Surrogate-model predictions

HfO₂(010) [Pbca]/Cs₂PtCl₆(100) [Fm3̄m] stack by ML-predicted r²SCAN+rVV10 => work of separation 0.22 J/m²
NbSe₂(0001) [P6₃/mmc]/MoN(101̄0) [P6₃mc] stack by ML-predicted r²SCAN+rVV10 => work of separation 1.28 J/m²
Ni(110) [Fm3̄m]/BN(110) [F4̄3m] stack by ML-predicted r²SCAN+rVV10 (remark: this method failed a lab check: work of separation) => work of separation 2.55 J/m²
InTe(100) [Fm3̄m]/Cu₁₅Si₄(100) [I4̄3d] stack by ML-predicted r²SCAN+rVV10 => work of separation 1.3 J/m²
SrO-terminated SrTiO₃(001)/RuAl(110) interface by ML-predicted r²SCAN+rVV10 (remark: this method failed a lab check: a work of adhesion's change between two substrates) => work of separation 0.85 J/m²
ZrAl₃(001) [I4/mmm]/Li₂Te(111) [Fm3̄m] stack by ML-predicted r²SCAN+rVV10 (remark: this method failed a lab check: work of separation) => work of separation 0.69 J/m²
TaRu(110) [P4/mmm]/FeNi₃(100) [Pm3̄m] stack by ML-predicted r²SCAN+rVV10 => work of separation 5.17 J/m²
NbC(110)/Sn(100) interface by ML-predicted r²SCAN+rVV10 (remark: this method has passed no lab check, and failed one on pairs that react) => work of separation 2.27 J/m²
Ti₂AlN(101̄0) [P6₃/mmc]/V(110) [Im3̄m] stack by ML-predicted r²SCAN+rVV10 => work of separation 2.73 J/m²
K(100) [Im3̄m]/HoHg(100) [Pm3̄m] stack by ML-predicted r²SCAN+rVV10 => work of separation 0.99 J/m²
GeSb₂Te₄(0001) [R3̄m]/GaSe(0001) [P6̄m2] stack by ML-predicted r²SCAN+rVV10 => work of separation 0.21 J/m²
Pd₇Se₂(001) [P2₁/c]/ZrPtGe(100) [Pnma] stack by ML-predicted r²SCAN+rVV10 => work of separation 4.33 J/m²